Surrogate-model predictions for materials that may not exist:

[ML-r2SCAN+rVV10] Tl3USe4 (#13), T/K = 300: isotopically pure lattice thermal conductivity = 0.6 W/(m K)
[ML-hybrid DFT (HSE06)] AgHg3O2 (#166), point defect V_Ag (remark: further charges may be stable): transition level above valence band (0/-1) = 0.2 eV
[ML-r2SCAN+rVV10] C11H10MoNO4Ru (P-1): hole mass = 19 m_e
[ML-r2SCAN+U] FePt2SbO8(100) surface (#44): ionization potential = 7.0 eV
[ML-hybrid DFT (HSE06)] Ca2GaCoSn2O10 (#129): estimated band gap = 1.4 eV
[ML-r2SCAN+rVV10] RbOH·4H2O (P21/c) (remark: without LO-TO splitting): highest zone-center phonon frequency = 3647 cm⁻¹
[ML-DFT (r2SCAN)] Sr4Ti2Ag2Te7 (P6/mmm): shear modulus = 22 GPa
[ML-r2SCAN+rVV10] CaHf4Se8(01-12) surface (#166): surface energy = 0.5 J/m²
[ML-DFT (r2SCAN)] Zn5SiB2C(012) surface (#4): surface energy = 1.0 J/m²
[ML-r2SCAN+rVV10] Bi(0001)/MoC(10−11) (remark: this method failed a lab check): work of separation = 1.3 J/m²
[an ML model of a dielectric-dependent hybrid with spin–orbit coupling] BaxCa1−xZrO3 (x = 0.5)/Y0.5Bi0.5Sc0.25Lu0.75O3 on Ba0.5Ca0.5ZrO3(001) (remark: this method failed a lab check): hole barrier from the first layer into the second = -1.4 eV
[ML-DFT (r2SCAN)] InAlAs2(001) with a CaGe overlayer: interface energy = -0.4 J/m²
[ML-DFT (r2SCAN)] AlSb(001) with a Nb3Ga2 overlayer: interface energy = 1.1 J/m²
[an ML model of a dielectric-dependent hybrid with spin–orbit coupling] β-Al0.5In0.25Ga1.25O3/β-(AlxGa1−x)2O3 (x = 0.625) on β-Ga2O3(001) (remark: this method failed a lab check): electron barrier from the first layer into the second = 0.9 eV
[ML-r2SCAN+rVV10 with HSE06 band edges] Sn(100)/BiOCl(001): electron barrier = -0.1 eV
[ML-DFT (r2SCAN)] Ba4Al9In4RuAu2 (P2/m): estimated band gap = 0.0 eV